Values estimated by a neural network for real and hypothetical materials.

| Formula | Symmetry | System | Functional | Remark | Result |
|---|---|---|---|---|---|
| ordered Si3.5Ge1.5WO12 | No. 62 | - | ML-DFT-r2SCAN | - | predicted band gap 1.42 eV |
| zinc metagermanate | No. 148 | O vacancy | ML-DD-RSH-CAM | further charges may be stable | E(0/-1) - E_VBM 5.72 eV |
| junction between In0.0625Al0.4375Ga0.5N and In0.25Al0.1875Ga0.5625N, coherently strained to (0001)-oriented In0.125Ga0.875N | - | - | ML-HSE06+SOC | this method failed a lab check | hole barrier from In0.0625Al0.4375Ga0.5N into In0.25Al0.1875Ga0.5625N -0.25 eV |
| P212121 GeF2(100)/Fdd2 PtF4(100) interface | - | - | ML-r²SCAN+rVV10 with HSE06 band edges | - | hole barrier from GeF2 into PtF4 0.81 eV |
| P63/mmc TiSe(10-10)/C2/m HgCdO2(11-1) stack | - | - | ML-r²SCAN+rVV10 with HSE06 band edges | this method failed a lab check | n-type barrier height -0.02 eV |
| diamond(100)/YAg interface | - | - | ML-r²SCAN with HSE06 band edges | this method failed a lab check | n-type barrier height 4.45 eV |
| Sn-Si-Ge-Zr-O glass (cation ratio Sn:Si:Ge:Zr = 53:28:11:8) | - | - | ML-r²SCAN with HSE06's shift | a learned potential made the glass; this method failed a lab check | predicted optical band gap (Tauc) 3.37 eV |
| Te-As-Ge glass (29 at.% As and 15 at.% Ge, balance Te) | - | - | an ML model of a learned potential | - | dens. 5.22 g/cm³ |
| Bi2SF4 | No. 166 | (10-11) slab, from the bulk band edges | ML-DFT-r2SCAN | - | IP 6.37 eV |
| Fm-3m Al(111)/Fddd Ag2SO4(111) stack | - | - | ML-r²SCAN+rVV10 with HSE06 band edges | this method failed a lab check | n-type barrier height 0.69 eV |
| Mo18O17N13 | No. 38 | - | ML-DFT-r2SCAN | - | bulk modulus B_0 266 GPa |
| Fe5Cr2Zn5Sc8 | No. 123 | - | ML-DFT-r2SCAN | - | heat of formation -0.11 eV atom⁻¹ |
| CoZnGe | P42/mmc | - | ML-DFT-r2SCAN | - | bulk modulus B_0 130 GPa |
| ScSiAlTiON glass (14.3 at.% Sc, 14.3 at.% Si, 9.1 at.% Al, 2 at.% Ti, 45.2 at.% O and 15.1 at.% N) | - | - | ML-DFT-r2SCAN | a learned potential made the glass | ΔE_form -2.73 eV atom⁻¹ |
| ordered Mg0.5Zn0.5S | No. 26 | Cr atom occupying a Mg lattice site | ML-r²SCAN with HSE06 band edges | further charges may be stable | E(0/-1) - E_VBM 3.17 eV |
| V2SrO5 | No. 59 | single V ↔ Sr site swap, charge: 0 | ML-r²SCAN+U | - | formation energy of a close antisite pair 3.97 eV |